{"compound": "Ti6GaSi", "space_group": "R-3", "system": "(3-2-12) surface", "method": "an ML model of the study of adsorption in HSE06+D4 (starting from r2SCAN's structures)", "adsorption energy of sulfur from HSE06 with the D4 dispersion correction [eV]": -3.88}
{"compound": "Pt2ZnSb(1 0 1) surface", "space_group": "Pmmn, No. 59", "method": "ML-r²SCAN", "workfunction [eV]": 4.67}
{"compound": "Ce3TaV4B18", "space_group": "Cmmm, No. 65", "method": "ML-r²SCAN", "bulk modulus K [GPa]": 229}
{"compound": "K6NiSi2S8", "space_group": "P-1", "method": "ML-r2SCAN+rVV10", "electron effective mass m* [m₀]": 9.9}
{"compound": "MgAs2O6", "space_group": "P6_3/mcm, No. 193", "method": "ML-r²SCAN", "electron effective mass m* [m₀]": 0.40}
{"compound": "Ta18Nb2Ag7C5", "space_group": "P6_3/mmc, No. 194", "method": "ML-HSE06", "estimated electronic band gap [eV]": 0.00}
{"compound": "Ti3Ce2S3", "space_group": "P3m1, No. 156", "method": "ML-r²SCAN", "bulk modulus K [GPa]": 101}
{"compound": "single-layer Bi2Te3 on a Td-WTe2 electrode", "method": "ML-r2SCAN+rVV10", "unrelaxed work of separation W_sep [J/m^2]": 0.25}
{"compound": "Rb2NpBr6", "space_group": "Fm-3m, No. 225", "method": "ML-r2SCAN+rVV10", "shear modulus G [GPa]": 6.8}
{"compound": "matlockite-type BaHCl(101) on top of tetragonal Ta2Ni(110), fit 3", "method": "ML-r2SCAN+rVV10", "remark": "this method failed a lab check", "work of separation W_sep [J/m^2]": 1.66}
{"compound": "Co3Be/ZrO2", "method": "ML-r²SCAN", "remark": "a learned potential made the glass; this method failed a lab check", "eWF [eV]": 4.21}
{"compound": "NbRhSi(1 0 0) surface", "space_group": "Pnma, No. 62", "method": "ML-RPBE", "E_ads of CH3 (RPBE) [eV]": 0.20}
{"compound": "CaGe2", "space_group": "P-3m1", "system": "neutral Ge vacancy, Ge-rich", "method": "ML-r²SCAN", "ΔEf [eV]": 1.32}
{"compound": "Ti2MoGa", "space_group": "P4/mmm, No. 123", "method": "ML-r²SCAN", "plasma energy [eV]": 4.03}
{"compound": "AlAs0.6875P0.3125/Cd0.1875Mg0.8125S on GaAs(001)", "method": "ML-HSE06+SOC", "remark": "this method failed a lab check", "electron barrier from the first layer into the second layer [eV]": 0.07}
{"compound": "HfMnGa5", "space_group": "P4/mmm", "method": "ML-r²SCAN", "plasma energy [eV]": 3.60}
{"compound": "CdSiN2", "space_group": "Pna2_1, No. 33", "system": "substitutional P on the Si site", "method": "an ML model of the study of a defect (r2SCAN, against HSE06's band edges)", "remark": "further charges may be stable", "ΔHf of the defect at EF = E_VBM + Eg/2 in its most favorable growth limit [eV]": -0.43}
{"compound": "LaLuS3", "space_group": "Cmcm", "system": "(011) surface, from the bulk band edges", "method": "ML-r²SCAN", "valence band maximum below the vacuum level [eV]": 6.20}
{"compound": "Rb2Ge3Sb5Ru3Pt(1 0 0) surface", "space_group": "P-4n2, No. 118", "method": "ML-RPBE", "H adsorption energy (RPBE) [eV]": -0.20}
{"compound": "Ti2WO6", "space_group": "Aea2, No. 41", "method": "ML-HSE06", "ε∞": 8.1}
{"compound": "CaCN2", "space_group": "R-3m, No. 166", "system": "substitutional Ba on the Ca site", "method": "ML-DD-RSH-CAM", "remark": "further charges may be stable", "acceptor ionization energy (0/1-) [eV]": 5.50}
{"compound": "LuPO4", "space_group": "Cmcm, No. 63", "method": "ML-r²SCAN", "electron effective mass m* [m₀]": 0.54}
{"compound": "amorphous As18Ge19Te63", "method": "ML-r2SCAN+D3", "remark": "a learned potential made the glass", "estimated electronic gap not counting tail states [eV]": 0.98}
{"compound": "CaBiScO4", "space_group": "P2/m, No. 10", "method": "ML-r2SCAN+rVV10", "shear modulus G [GPa]": 50}